Estimated by a model fitted to DFT

Calculations on AgCuS(010)/SrTiO$_{3}$(100) with estimated r2SCAN+rVV10 yield a separation work of 0.4 J m-2. Calculations on SiC(100) [F$\bar{4}$3m]/BiOCl(001) with estimated r2SCAN+rVV10 yield a separation work of 0.71 J m-2. Calculations on MoSi$_{2}$(001)/Rh(100) with estimated r2SCAN+rVV10 yield a separation work of 5.4 J m-2. Calculations on TaN(10$\bar{1}$1) [P$\bar{6}$m2]/TiC(100) with estimated r2SCAN+rVV10 yield a separation work of 3.61 J m-2. Calculations on Hf$_{2}$N$_{2}$S(0001)/CaSO$_{4}$(100) with estimated r2SCAN+rVV10 yield a separation work of 0.77 J m-2. With estimated r2SCAN+rVV10, we obtain for HoRh(110)/SrPd$_{2}$(110) a separation work of 2.61 J m-2. Calculations on TiRu(110)/BiAlO$_{3}$(11$\bar{2}$0) with estimated r2SCAN+rVV10 (remark: this method failed a lab check: work of separation) yield a separation work of 3.73 J m-2. With estimated r2SCAN+rVV10, we obtain for Hf(0001) on V-ended V3Si(001) (A15 structure) (remark: this method has passed no lab check, and failed one on pairs that react) an ideal work of separation (W$_{sep}$) of 3.94 J m-2. With estimated r2SCAN+rVV10, we obtain for TiSi$_{2}$(021) [Cmcm]/In$_{2}$Ge$_{2}$O$_{7}$(110) (remark: this method failed a lab check: work of separation) a separation work of 1.67 J m-2. Calculations on VRh$_{3}$(100)/FeGa$_{3}$(001) with estimated r2SCAN+rVV10 (remark: this method failed a lab check: work of separation) yield a separation work of 3.96 J m-2. With estimated r2SCAN+rVV10, we obtain for Pnma Ru4Si3(001) on I4/mmm ZrAl3(001) a separation work of 3.71 J m-2. With estimated r2SCAN+rVV10, we obtain for Pnma NiGe(001) on Fm-3m Pt(100) a separation work of 4.12 J m-2. With estimated r2SCAN+rVV10, we obtain for cubic GaN(110)/CaF$_{2}$(111) a separation work of 0.99 J m-2. With estimated r2SCAN+rVV10, we obtain for Pm-3n W(110) on Pnma PbCl2(101) (remark: this method failed a lab check: work of separation) a separation work of 1.58 J m-2. With estimated r2SCAN+rVV10, we obtain for Ag(100)/BiTi$_{8}$O$_{7}$(010) a separation work of 1.53 J m-2. Calculations on WB(112)/ScSe(100) with estimated r2SCAN+rVV10 yield a separation work of 2.13 J m-2. Calculations on YMg(110)/PtCoO$_{2}$(0001) with estimated r2SCAN+rVV10 yield a separation work of 5.48 J m-2. Calculations on CuAu$_{3}$(110)/TlErS$_{2}$(0001) with estimated r2SCAN+rVV10 (remark: this method failed a lab check: work of separation) yield a separation work of 0.68 J m-2. With estimated r2SCAN+rVV10, we obtain for Ga(111)/ThCl$_{4}$(101) (remark: this method failed a lab check: work of separation) a separation work of 0.35 J m-2. With estimated r2SCAN+rVV10, we obtain for Pm-3m HoRh(110) on Pm-3m LuPd(111) a separation work of 2.6 J m-2. With estimated r2SCAN+rVV10, we obtain for NbRh$_{3}$(110)/Ag$_{2}$O(110) (remark: this method failed a lab check: work of separation) a separation work of 3.89 J m-2. Calculations on TiSi(110)/TaON(100) with estimated r2SCAN+rVV10 (remark: this method failed a lab check: work of separation) yield a separation work of 1.62 J m-2. With estimated r2SCAN+rVV10, we obtain for Pm-3m LuPd(100) on Pmc21 ScAlN2(110) [wurtzite (10-10)] (remark: this method failed a lab check: work of separation) a separation work of 2.21 J m-2. With estimated r2SCAN+rVV10, we obtain for Pnnm RuP2(001) on R-3m Bi2Te3(0001) a separation work of 0.92 J m-2.